Estimates from a network trained on simulations for real and hypothetical materials

crystal	space group	functional	450 nm reflectance [%]
rhombohedral Al3Ni4	R-3	ML-r²SCAN	40.8
orthorhombic InAu5Ag2	Pbam	ML-r²SCAN	57.3
cubic W2ZnTa	F-43m	ML-r²SCAN	51.9
Ti2NbNi	Cmcm	ML-r²SCAN	56.0
tetragonal Bi15Hf2Ac6BaB3	P4mm	ML-r2SCAN+rVV10	49.2
Ca5Ge6	Cmmm	ML-r²SCAN	43.5
rhombohedral Pd2K2Sb	R-3m	ML-r²SCAN	36.6
La4BiSe2S	Imma	ML-r2SCAN+rVV10	26.7
tetragonal PdPt2Co9	P4/mmm	ML-r²SCAN	62.0
cubic SnInCu	F-43m	ML-r²SCAN	76.1
SrCaAg10	Pmmm	ML-r²SCAN	73.8
monoclinic Al5Ni2In4	P2/m	ML-r²SCAN	72.5
tetragonal AgCu2Y5	I4/mcm	ML-r²SCAN	45.7
tetragonal CuTaMg2	P4/mmm	ML-r²SCAN	58.8
tetragonal RuAg2Co10Be2La2	P4/mmm	ML-r²SCAN	55.4
tetragonal SnNi5S2	I4/mmm	ML-r2SCAN+rVV10	50.2
tetragonal AuIrYGe2	I-4m2	ML-r²SCAN	42.0
orthorhombic SnTe5	Cmmm	ML-r2SCAN+rVV10	68.1
cubic AlAu6Mg8	Pm-3m	ML-r²SCAN	84.5
rhombohedral AuHf2C	R3m	ML-r²SCAN	37.8
CaIrInAl4	P4/mmm	ML-r²SCAN	50.7
rhombohedral Zn2LaCa	R3m	ML-r²SCAN	59.7
orthorhombic Ga2Ta5Sb	Fmmm	ML-r²SCAN	49.0
tetragonal Sc2CuTi	P4/mmm	ML-r²SCAN	45.3